Surrogate-model predictions

## 4H-SiC, Sc at a site normally held by Si paired with Al substituting for C at nearest-neighbour distance
ML-HSE06 results
remark: shallow levels aren't counted
transition level for -1/-2 relative to the VBM: 2.52 eV

## monoclinic ZrO2, Li interstitial in the first coordination shell of a single Sb atom replacing Zr
surrogate HSE06 results
complex binding energy for total charge 0: 0.41 eV

## hafnon, HfSiO4, Ge on Hf's site next to N on O's site
estimated HSE06 results
remark: shallow levels aren't counted
transition level above valence band (+4/+3): 0.79 eV

## ZnO, Co in interstitial configuration, q = +3, wurtzite
estimated r2SCAN results
kinetic barrier to long-range diffusion: 1.31 eV

## β-Si3N4, C_N-Li_Si pair
surrogate HSE06 results
remark: shallow levels aren't counted
transition level above valence band (+1/0): 1.42 eV

## LiTaO3, As interstitial [+5], rhombohedral
estimated r2SCAN results
migration barrier: 3.18 eV

## diamond, complex of Be replacing a C atom and a Be atom occupying a C site
surrogate HSE06 results
energy released by the reaction Be_C(-2) + Be_C(-1) → Be_C–Be_C(-3): -1.48 eV

## Si in Fd-3m, Ni_Si bound to a nearest-neighbour Si vacancy [-2], diamond-cubic
estimated r2SCAN results
migration barrier: 1.5 eV

## hexagonal La2O3, Cu_i interstitial beside substitutional Ba on the La sublattice
ML-predicted HSE06 results
association energy for Ba_La(0) + Cu_i(+2) → Ba_La–Cu_i(+2): 0.41 eV

## anatase (TiO2), Be_Ti-Ca_Ti pair
surrogate HSE06 results
binding energy, neutral complex from neutral partners: 1.4 eV

## zinc-blende BAs, Ca_B-Be_i complex
ML-estimated HSE06 results
charge-neutral pair binding energy: 0.5 eV

## 2H-WSe2 in P63/mmc, Al substituting for W directly beside an interstitial Mn atom
surrogate HSE06 results
neutral complex dissociation energy: 4.33 eV